BaBiGdO$_6$ (space group P$\bar{3}$1c) / ML-DFT-r2SCAN / hole eff. mass: 5.5 mₑ
AlWReO8 (space group P3m1) / ML-r²SCAN+rVV10 / hole eff. mass: 4.8 mₑ
Rb$_3$La(PO$_4$)$_2$ (space group P2$_1$/m) / ML-DFT-r2SCAN / hole eff. mass: 12.6 mₑ
rubidium bismuth molybdate (space group P2$_1$/c) / ML-DFT-r2SCAN / hole eff. mass: 2.78 mₑ
CuSn$_5$Pd$_2$F$_{18}$ (space group C2/c) / ML-DFT-r2SCAN / hole eff. mass: 7.2 mₑ
Zn$_2$MgTeO$_6$ (space group C2/c) / ML-r²SCAN+U / hole eff. mass: 4.0 mₑ
Cd$_3$B$_4$O$_9$ (space group Cmm2) / an ML model of a calculation of effective masses (r²SCAN on HSE06's structure, without spin-orbit coupling) / mean hole effective mass m$_h$*: 5.2 mₑ
NiH$_6$Ru$_2$C$_3$O$_4$ (space group P$\bar{1}$) / ML-r²SCAN+rVV10 / hole eff. mass: 7.1 mₑ
Ta2V8Cu9NiO35 (space group R-3m) / ML-DFT-r2SCAN / hole eff. mass: 7.9 mₑ
C14K14F6N2O6S2 (space group P-1) / ML-r²SCAN+rVV10 / hole eff. mass: 14.0 mₑ
C$_6$H$_6$Cl$_2$KNO$_3$S (space group P2$_1$/c) / ML-r²SCAN+rVV10 / hole eff. mass: 10.0 mₑ
C$_{12}$H$_{15}$Cl$_3$ (space group P$\bar{1}$) / ML-r²SCAN+rVV10 / hole eff. mass: 4.6 mₑ
Y6SnGa2Se14 (space group P3) / ML-DFT-r2SCAN / hole eff. mass: 1.49 mₑ
Mg$_2$Bi$_6$O$_{11}$ (space group P222$_1$) / ML-DFT-r2SCAN / hole eff. mass: 3.17 mₑ
K$_2$CaF$_4$ (space group I4/mmm) / ML-DFT-r2SCAN / hole eff. mass: 6.6 mₑ
LiGaMo$_2$O$_8$ (space group P$\bar{1}$) / ML-r²SCAN+rVV10, averaged at 300 K / mean hole effective mass m$_h$*: 8.2 mₑ
BaGa$_2$Se$_6$ (space group Pc) / ML-DFT-r2SCAN / hole eff. mass: 1.71 mₑ
K$_2$LiInF$_6$ (space group P$\bar{1}$) / ML-DFT-r2SCAN / hole eff. mass: 8.7 mₑ
Si$_{29}$C$_{31}$ (space group Cm) / an ML model of a calculation of effective masses (r²SCAN on HSE06's structure, without spin-orbit coupling) / mean hole effective mass m$_h$*: 0.86 mₑ
AgAsP2Se6 (space group R-3) / ML-r²SCAN+rVV10 / hole eff. mass: 1.32 mₑ
CsErZnTe$_3$ (space group Cmcm) / ML-r²SCAN+rVV10 / hole eff. mass: 0.42 mₑ
Rb2PoBr6 (space group Fm-3m) / ML-r²SCAN+rVV10 / hole eff. mass: 1.64 mₑ
Sr$_2$Si$_2$Se$_5$ (space group P2$_1$/c) / ML-r²SCAN, averaged at 300 K, over all directions / mean hole effective mass m$_h$*: 1.65 mₑ
SrYCuTeO$_2$ (space group Cmcm) / ML-r²SCAN+rVV10 / hole eff. mass: 0.54 mₑ